ML-r2SCAN predicts that intermetallic Pd4CuAgAu2 in Pmmm, #47 has a small-sphere absorption in water over the 700–1350 nm range of 5.19 μm²/μm³. ML-r2SCAN gives intermetallic In2Ba4Ga in C2/m, #12 a small-sphere absorption in water over the 700–1350 nm range of 6.63 μm²/μm³. ML-r2SCAN predicts that Ga24Ni3Rh5RuZn15 in Pmmm, #47 has a small-sphere absorption in water over the 700–1350 nm range of 3.76 μm²/μm³. ML-r2SCAN gives intermetallic MgAu6Sn in P4/mmm, #123 a small-sphere absorption in water over the 700–1350 nm range of 2.62 μm²/μm³. ML-r2SCAN predicts that LaGa2 in Imma has a small-sphere absorption in water over the 700–1350 nm range of 4.84 μm²/μm³. ML-r2SCAN gives intermetallic Mn3Zn8CoPd6 in P2_1/m, #11 a small-sphere absorption in water over the 700–1350 nm range of 5.08 μm²/μm³. ML-r2SCAN predicts that YIr2Ge2 in I4/mmm has a small-sphere absorption in water over the 700–1350 nm range of 5.93 μm²/μm³. ML-r2SCAN predicts that intermetallic MnZnCuNi in P-3m1, #164 has a small-sphere absorption in water over the 700–1350 nm range of 6.05 μm²/μm³.